| crystal | space group | case | functional | result |
|---|---|---|---|---|
| Ba3Nb2O7 | Cmmm | (131) surface | an ML model of the study of adsorption in HSE06+D4 (starting from r2SCAN's structures) | E_ads of CO (HSE06+D4) -1.72 eV |
| orthorhombic Pd2PtSi6(100) | Ima2, No. 46 | - | ML-RPBE | ΔE_CO* (RPBE) -0.39 eV |
| rhombohedral C2ScTa(0001) | R-3m, No. 166 | - | ML-r2SCAN meta-GGA | r²SCAN ΔE_ads(H) -1.03 eV |
| tetragonal Be3In2Te4(101) | I-4m2, No. 119 | - | ML-RPBE | ΔE_OH* (RPBE) -0.68 eV |
| tetragonal Au2CdLa2(201) | P4/mbm, No. 127 | - | ML-BEEF-vdW, on RPBE's structures | CO adsorption energy (BEEF-vdW) -1.09 eV |
| monoclinic Ba2Hg4MgTe11(100) | Cc, No. 9 | - | ML-RPBE | energy of hydrogen adsorption with the revised Perdew–Burke–Ernzerhof (RPBE) functional 0.48 eV |
| tetragonal Ga5Ti4Zn(210) | P4/m, No. 83 | - | an ML model of the study of adsorption in HSE06+D4 (starting from r2SCAN's structures) | E_ads of OH (HSE06+D4) -1.74 eV |
| AlInGePd8 | Pnma | (112) surface | ML-r2SCAN meta-GGA | r²SCAN ΔE_ads(F) -0.93 eV |
| tetragonal InLa2Mg(111) | P4/mmm, No. 123 | - | an ML model of the study of adsorption in HSE06 (starting from r2SCAN's structures) | HSE06-calculated oxygen adsorption energy ΔE_O -2.75 eV |
| tetragonal Cu4NiTe4(001) | I-42m, No. 121 | - | ML-r2SCAN meta-GGA | ΔE_OOH* (r2SCAN) 4.24 eV |
| ZrVMoC3Se | Pm | (013) surface | ML-BEEF-vdW, on RPBE's structures | energy of adsorption Ead of hydrogen at the BEEF-vdW level -0.40 eV |
| hexagonal C2GaSc4(20-23) | P6_3/mmc, No. 194 | - | an ML model of the study of adsorption in HSE06 (starting from r2SCAN's structures) | HSE06-calculated oxygen adsorption energy ΔE_O -3.11 eV |
| monoclinic CuGaS3Zn(001) | P2_1, No. 4 | - | an ML model of the study of adsorption in HSE06 (starting from r2SCAN's structures) | HSE06-calculated sulfur adsorption energy ΔE_S 0.89 eV |
| Sc2Al4Se9 | C2/m | (100) surface | an ML model of the study of adsorption in HSE06+D4 (starting from r2SCAN's structures) | E_ads of H2O (HSE06+D4) -0.92 eV |
| tetragonal Ba3N4Sn3(001) | P4/nmm, No. 129 | - | an ML model of the study of adsorption in HSE06 (starting from r2SCAN's structures) | HSE06-calculated oxygen adsorption energy ΔE_O 0.50 eV |
| orthorhombic NdNiO3(121) | Pnma, No. 62 | - | ML-RPBE | energy of hydrogen adsorption with the revised Perdew–Burke–Ernzerhof (RPBE) functional -1.66 eV |
| tetragonal B2CaCu2(101) | I4/mmm, No. 139 | - | ML-RPBE | energy of nitrogen adsorption with the revised Perdew–Burke–Ernzerhof (RPBE) functional -0.83 eV |
| monoclinic AgSb3Sn2(010) | Cc, No. 9 | - | ML-RPBE | energy of chlorine adsorption with the revised Perdew–Burke–Ernzerhof (RPBE) functional -0.49 eV |
| monoclinic ordered PdGe0.5Sn0.5(101) | P2_1/m, No. 11 | - | an ML model of the study of adsorption in HSE06+D4 (starting from r2SCAN's structures) | E_ads of CO (HSE06+D4) -0.79 eV |
| orthorhombic CuTb2Te(010) | Cmcm, No. 63 | - | an ML model of the study of adsorption in HSE06 (starting from r2SCAN's structures) | ΔE_ads(CH3) at the HSE06 level 0.57 eV |
| monoclinic AgGeO2(100) | P2/m, No. 10 | - | an ML model of the study of adsorption in HSE06+D4 (starting from r2SCAN's structures) | H* adsorption energy ΔE_ads (hybrid DFT, HSE06+D4) 0.00 eV |
| hexagonal AsAuSr(21-30) | P6_3/mmc, No. 194 | - | ML-RPBE | energy of hydrogen adsorption with the revised Perdew–Burke–Ernzerhof (RPBE) functional 0.07 eV |
| orthorhombic MgNi2Pr2(112) | Immm, No. 71 | - | ML-RPBE | energy of nitrogen adsorption with the revised Perdew–Burke–Ernzerhof (RPBE) functional -0.92 eV |
| trigonal Ag2HfO6S(0001) | P-31c, No. 163 | - | an ML model of the study of adsorption in HSE06+D4 (starting from r2SCAN's structures) | E_ads of NH3 (HSE06+D4) -0.91 eV |
| m-LaO4V(100) | - | - | ML-RPBE | energy of hydrogen adsorption with the revised Perdew–Burke–Ernzerhof (RPBE) functional 0.38 eV |
| tetragonal CdHgLi2Sb2(101) | I-42d, No. 122 | - | ML-RPBE | energy of hydrogen adsorption with the revised Perdew–Burke–Ernzerhof (RPBE) functional 0.56 eV |
| cubic Ca4Cu3Zr(100) | P-43m, No. 215 | - | ML-r2SCAN meta-GGA | ΔE_NH3* (r2SCAN) -0.84 eV |
| orthorhombic FeHoSn(101) | Pnma, No. 62 | - | ML-RPBE | energy of carbon adsorption with the revised Perdew–Burke–Ernzerhof (RPBE) functional 1.88 eV |
| cubic Nd6Pd13Zn4(110) | Im-3m, No. 229 | - | ML-RPBE | ΔE_CH3* (RPBE) 0.47 eV |
| triclinic AuBGe2O6(010) | P1, No. 1 | - | ML-RPBE | energy of hydrogen adsorption with the revised Perdew–Burke–Ernzerhof (RPBE) functional -0.22 eV |
| tetragonal Fe4MnTa(110) | I4_1md, No. 109 | - | an ML model of the study of adsorption in HSE06+D4 (starting from r2SCAN's structures) | H* adsorption energy ΔE_ads (hybrid DFT, HSE06+D4) -0.97 eV |
| orthorhombic Ga3Hg5La2(201) | Cmmm, No. 65 | - | ML-RPBE | energy of sulfur adsorption with the revised Perdew–Burke–Ernzerhof (RPBE) functional -1.46 eV |